Surrogate-model predictions

monoclinic zirconia (P2_1/c), diffusion of Zr-site Al via Zr vacancies, net charge -5 / ML-r²SCAN / migration barrier 2.31 eV
zincblende aluminum arsenide (F-43m), interstitial Zr diffusion, net charge 0 / ML-estimated r²SCAN / migration barrier 1.81 eV
rocksalt titanium nitride (Fm-3m), diffusion of Ti-site Br via Ti vacancies / ML-predicted r²SCAN / migration barrier 3.8 eV
3C-silicon carbide (F-43m), diffusion of Si-site Cl via Si vacancies, net charge 0 / estimated r²SCAN / migration barrier 4.92 eV